tetragonal IrNi5Zn4 [P4/mmm] | ML-r²SCAN | reflectance at 450 nm 52.1 %
Zn5Ga5Fe2Ge2 [C2/c] | ML-r²SCAN | reflectance at 450 nm 62.6 %
La4C2Cl5 [Immm] | ML-r²SCAN+rVV10 | reflectance at 450 nm 24.6 %
tetragonal Ba2Ni4Zn3Mg [P-4m2] | ML-r²SCAN | reflectance at 450 nm 53.2 %
Zr2Fe5C4 [Fmmm] | ML-r²SCAN | reflectance at 450 nm 47.7 %
orthorhombic V3Ir5 [Cmmm] | ML-r²SCAN | reflectance at 450 nm 65.9 %
tetragonal MgGeBi2 [P-4m2] | ML-r²SCAN+rVV10 | reflectance at 450 nm 46.6 %
cubic MgNi7 [Fm-3m] | ML-r²SCAN | reflectance at 450 nm 60.9 %
tetragonal La2AgAu3In4 [P-4m2] | ML-r²SCAN | reflectance at 450 nm 45.1 %
tetragonal CaIr4As3 [P4/mmm] | ML-r²SCAN | reflectance at 450 nm 47.9 %
orthorhombic Mg4PdAg3 [Pmm2] | ML-r²SCAN | reflectance at 450 nm 69.0 %
Sr2Pd7ZnP3 [R3m] | ML-r²SCAN | reflectance at 450 nm 46.9 %
hexagonal Sc3PdZn3Sn2 [P-62m] | ML-r²SCAN | reflectance at 450 nm 47.8 %
monoclinic Sr3VBi3Ru7O22 [C2/c] | ML-r²SCAN | reflectance at 450 nm 24.0 %
YPt4In6 [I-42m] | ML-r²SCAN | reflectance at 450 nm 55.6 %
tetragonal ScTa2Ga4 [I4/mmm] | ML-r²SCAN | reflectance at 450 nm 47.8 %
rhombohedral La2PdSi [R3m] | ML-r²SCAN+rVV10 | reflectance at 450 nm 45.7 %
trigonal YInSn [P3m1] | ML-r²SCAN | reflectance at 450 nm 54.5 %
hexagonal AlMoSi [P-62m] | ML-r²SCAN | reflectance at 450 nm 44.5 %
monoclinic BaCu6Ag24Te3Au7 [Cm] | ML-r²SCAN | reflectance at 450 nm 53.0 %
tetragonal Zr2Bi3Te [P4mm] | ML-r²SCAN | reflectance at 450 nm 52.6 %
orthorhombic SrY8Zn2In3Ag7 [Pmm2] | ML-r²SCAN | reflectance at 450 nm 47.3 %
tetragonal Y2Ni4SbAs3 [P-4m2] | ML-r²SCAN | reflectance at 450 nm 45.3 %
monoclinic Ba3Ni2In4 [C2/m] | ML-r²SCAN | reflectance at 450 nm 46.3 %
tetragonal RhAu2GaGe [P4/nmm] | ML-r²SCAN | reflectance at 450 nm 53.7 %
monoclinic BaIr2Bi2 [P21/m] | ML-r²SCAN+rVV10 | reflectance at 450 nm 39.8 %
Ba4SbBr3 [P2/c] | ML-r²SCAN+rVV10 | reflectance at 450 nm 18.9 %
monoclinic CuPdTe3 [P21/m] | ML-r²SCAN | reflectance at 450 nm 57.1 %
Mg30In3Ga2Ni18Ru12 [Immm] | ML-r²SCAN | reflectance at 450 nm 50.3 %
Ba2RhPd3Ga4 [P-4m2] | ML-r²SCAN | reflectance at 450 nm 49.9 %
Sc2Ni2InAg3 [Cm] | ML-r²SCAN | reflectance at 450 nm 50.9 %
tetragonal Y5Pt2Mg [I4/mcm] | ML-r²SCAN | reflectance at 450 nm 48.1 %